Estimates for ideal, clean interfaces

Calculations on YH2(111) covered by SrPd2(111) with ML-estimated r2SCAN+rVV10 yield a work of separation of 1.5 J m-2.

Calculations on Fd-3m HfMo2(100) on Pm-3m Ni3Si(100) with ML-estimated r2SCAN+rVV10 yield a work of separation of 5.1 J m-2.

Calculations on MnIr(110) covered by PtIn2(111) with ML-estimated r2SCAN+rVV10 yield a work of separation of 2.7 J m-2.

Calculations on V8N(100) covered by In(110) with ML-estimated r2SCAN+rVV10 yield a work of separation of 2.9 J m-2.

With ML-estimated r2SCAN+rVV10, we obtain for InGaAs2(100) [zincblende (110)] covered by TaNi2(112) (remark: this method failed a lab check: work of separation) a work of separation of 2.2 J m-2.

Calculations on hexagonal BN(0001) covered by tetragonal MoO2(101) with ML-estimated r2SCAN+rVV10 (remark: this method failed a lab check: work of separation) yield a work of separation of 0.4 J m-2.

Calculations on Pd16S7(110) covered by Au(110) with ML-estimated r2SCAN+rVV10 yield a work of separation of 2.5 J m-2.

Calculations on CdO(100) covered by In(101) with ML-estimated r2SCAN+rVV10 (remark: this method failed a lab check: work of separation) yield a work of separation of 1 J m-2.